Estimates from a network trained on simulations for known or invented materials (not first-principles results).

cubic Cu2Pt2Sr(100) surface (No. 216)
functional: ML-DFT (PBEsol)
E_vac − EF: 3.6 eV

single-layer WS2 supported on Mg(10-10)
functional: ML-r²SCAN+rVV10 with HSE06 band edges
remark: this method failed a lab check
n-SBH: 0.4 eV

BaSr4Ca3U8O32 (C2)
functional: ML-DFT (r2SCAN)
bulk modulus B0: 114 GPa

single-layer α-In2Se3 (octahedral In down) supported on Cu(111)
functional: ML-r²SCAN+rVV10
work of adhesion W_adh for rigid separation: 1.3 J/m²

MgMoO4 (I41/a), Se on O's site
functional: ML-r²SCAN with HSE06 band edges
remark: further charges may be stable
charge-state transition level (0/+1) referenced to the VBM: 2.3 eV

ZnAlPS (Pbca)
functional: ML-DFT (r2SCAN)
bulk modulus B0: 79 GPa

rhombohedral C2CrKO6 (No. 148)
functional: ML-HSE06, on the structure from r²SCAN+U
electronic contribution to the dielectric constant: 2.8

melt-quenched amorphous Ge48Se36S16
functional: ML-r²SCAN+rVV10
remark: a learned potential made the glass
density (d): 4.4 g cm⁻³

rhombohedral Bi3GaO8Zn2 (No. 166)
functional: ML-hybrid DFT (HSE06)
estimated Eg: 2.7 eV

Pd(111)–RhSi(001) interface
functional: ML-r²SCAN+rVV10
remark: this method failed a lab check
ideal work of separation (W_sep): 3.8 J/m²

monoclinic F40In7Mg8Ru (No. 5)
functional: ML-hybrid DFT (HSE06)
estimated Eg: 3.0 eV

RhIn contact on GaN(0001)
functional: ML-r²SCAN with HSE06 band edges
remark: this method failed a lab check
n-SBH: 0.8 eV